hexagonal Nb2AlC(0001)/tetragonal NiSi3P4(100) | ML-r²SCAN+rVV10 with HSE06 band edges (remark: this method failed a lab check) | ΦBn: 0.53 eV
orthorhombic V2B3(010)/pyroxene-type BiGaO3(001) | ML-r²SCAN+rVV10 with HSE06 band edges (remark: this method failed a lab check) | ΦBn: 0.75 eV
hexagonal AlB2(0001)/perovskite NdScO3(100) | ML-r²SCAN+rVV10 with HSE06 band edges (remark: this method failed a lab check; 4f levels left out) | ΦBn: 1.99 eV
hexagonal LiPd(0001)/scheelite CaWO4(101), coincidence cell 2 | ML-r²SCAN+rVV10 with HSE06 band edges (remark: this method failed a lab check) | ΦBn: 0.66 eV
MAX-phase Zr2InN(0001)/trigonal CaMg2Sb2(0001) | ML-r²SCAN+rVV10 with HSE06 band edges (remark: this method failed a lab check) | ΦBn: 0.14 eV
cubic LaSn3(100)/hexagonal WS2(0001) | ML-r²SCAN+rVV10 with HSE06 band edges (remark: this method failed a lab check) | ΦBn: 0.33 eV
hexagonal WC(10-10)/orthorhombic GeAsSe(001) | ML-r²SCAN+rVV10 with HSE06 band edges (remark: this method failed a lab check) | ΦBn: 1.34 eV
Fm-3m TiN(100) on F-43m InSb(110) | ML-r²SCAN+rVV10 with HSE06 band edges (remark: this method failed a lab check) | ΦBn: -0.06 eV
trigonal SiTe2(0001)/cubic GaN(110), coincidence cell 2 | ML-r²SCAN+rVV10 with HSE06 band edges (remark: this method failed a lab check) | ΦBn: 1.53 eV
Fm-3m NbN(100) on P42/mnm SnO2(110) | ML-r²SCAN+rVV10 with HSE06 band edges (remark: this method failed a lab check) | ΦBn: -0.47 eV
trigonal ZrTe2(0001)/monoclinic As2Te3(001) | ML-r²SCAN+rVV10 with HSE06 band edges (remark: this method failed a lab check) | ΦBn: 0.57 eV
fcc Ag(110)/tetragonal K2HgO2(101) | ML-r²SCAN+rVV10 with HSE06 band edges (remark: this method failed a lab check) | ΦBn: 0.87 eV
hexagonal Cr2AlC(0001)/rhombohedral CaPdF6(01-12) | ML-r²SCAN+rVV10 with HSE06 band edges (remark: this method failed a lab check) | ΦBn: 1.08 eV
Pm-3m ScAl3(111) on P63mc AlN(10-10) | ML-r²SCAN+rVV10 with HSE06 band edges (remark: this method failed a lab check) | ΦBn: 2.54 eV
B2 VTc(100)/cubic GeTe(110) | ML-r²SCAN+rVV10 with HSE06 band edges (remark: this method failed a lab check) | ΦBn: 0.37 eV
cubic MgAu(110)/orthorhombic YCuS2(100) | ML-r²SCAN+rVV10 with HSE06 band edges (remark: this method failed a lab check) | ΦBn: 0.76 eV
D03 LaMg3(100)/monoclinic SrSiO3(10-1) | ML-r²SCAN+rVV10 with HSE06 band edges (remark: this method failed a lab check) | ΦBn: 0.92 eV
cubic CoSi2(110)/cubic Li2Se(111) | ML-r²SCAN+rVV10 with HSE06 band edges (remark: this method failed a lab check) | ΦBn: 2.68 eV
Pm-3m YPt3(100) on I4/mmm Sr4As2O(001) | ML-r²SCAN+rVV10 with HSE06 band edges (remark: this method failed a lab check) | ΦBn: 0.58 eV
Fm-3m Pb(111) on P-3m1 CaMg2N2(0001) | ML-r²SCAN+rVV10 with HSE06 band edges (remark: this method failed a lab check) | ΦBn: 2.20 eV
fcc Au(111)/cubic BaO(100), coincidence cell 2 | ML-r²SCAN+rVV10 with HSE06 band edges (remark: this method failed a lab check) | ΦBn: 2.38 eV
Fm-3m ZrB12(110) on Fm-3m MgO(100) | ML-r²SCAN+rVV10 with HSE06 band edges (remark: this method failed a lab check) | ΦBn: 2.72 eV
fcc Ag(100)/trigonal GaAsO4(01-12) | ML-r²SCAN+rVV10 with HSE06 band edges (remark: this method failed a lab check) | ΦBn: 1.43 eV
P4/mmm CoPt(100) on I4/mmm Ca4As2O(001), fit 2 | ML-r²SCAN+rVV10 with HSE06 band edges (remark: this method failed a lab check) | ΦBn: 0.61 eV